Estimates, from a fitted model

Columns: ML-estimated stiffness coefficient C44 [GPa]; ML-estimated polycrystalline Young's modulus [GPa]; ML-estimated atomic volume [Å³]
magnesium chloride fluoride, 24.0 73 16.2
Fe2.925Ca0.0786Co0.0024Mg0.069Al1.9Si3O12 (Ia-3d), 92 230 9.6
SrMg(CO₃)₂, 33.7 100 11.3
β″-MgAl₃, 28.7 74 18.0
Cs₆La₅Br₂₁, 6.1 20 37
Pt₀.₁Rh₀.₉, 161 330 13.9
Ag₀.₉₆Cd₀.₀₄, 41.9 80 17.2
Y₃Si₁₀P₄Ru₇, 83 220 15.3
TbSb₆F₆, 11.6 45 22
IrAu₄, 46.3 110 16.3
Hf0.9Y0.1O1.909, 74 240 11.6
Sr₃Cu₃V₂Br₆O₂₆, 22.7 56 14.6
MoSnV, 87 210 16.7
MgNb₂Zn₀.₁₅Pb₂.₈₅O₉, 64 130 13.4
Ti0.15V0.85, 44.2 110 14.3
MnBeSe₃, 25.8 58 20
Ag₉K₃Na₂O₁₆S₃, 14.4 42 15.0
Ti(WO₄)₂, 28.7 90 16.6
Ni0.6Cu0.4O, 61 170 9.6
ScAsO4, 78 200 11.3
PHN2, 64 140 9.6
Hf₀.₈₂Y₀.₁₈O₁.₉₀₉, 74 240 11.9
Sr₈ScAs₅O₆, 33.5 80 22
BaCl₁₂K₆Na₄, 8.1 27 28